Estimates, from a fitted model

For each compound: ML-estimated a-axis lattice constant [Å]; ML-estimated volume per atom [Å³]
rhombohedral MnTi3S6 [#148], 6.37 18.07
cubic TaMgPrAs [#229], 6.051 22.0
cubic Ca0.6Er0.4Hg [#221], 4.548 25.9
Cr0.98V0.02O2 [P42/mnm], 4.385 9.47
BaCu4Bi10Sn2 [Im-3], 10.09 27.4
tetragonal CuRb2F4 [#139], 4.738 17.22
tetragonal Ca0.76Nd1.24CoO4 [#139], 3.965 12.24
tetragonal Ga2Mn3Sr2O2 [#139], 4.132 17.19
cubic Nb3I0.8Ag0.2Cl6 [#205], 10.57 24.1
cubic Mn3Cu0.39Ga0.61N0.91 [#221], 4.033 11.90
cubic Co2.34Fe1.66N [#221], 3.571 10.49
NbSSi [P4/nmm], 3.486 15.86
cubic Ti3Ta3C [#227], 10.77 15.77
trigonal Hg4Sb2O9 [#165], 8.65 14.15
Sb2Te2.9Se0.1 [R-3m], 4.238 31.8
cubic Ca2O [#224], 4.179 25.1
tetragonal SnRh2AlB [#123], 4.927 14.13
tetragonal SrRu2P1.8Al0.2 [#139], 4.053 17.94
tetragonal AgCuGa2Se4 [#122], 5.786 23.1
cubic Sc6Ge2PtO9 [#225], 8.26 12.64
HoPd3Si [Pm-3m], 5.357 16.32
NaCuFeF6 [Fd-3m], 7.73 12.63
tetragonal Y5N3 [#140], 3.985 18.51
hexagonal PdInSm [#189], 7.69 22.3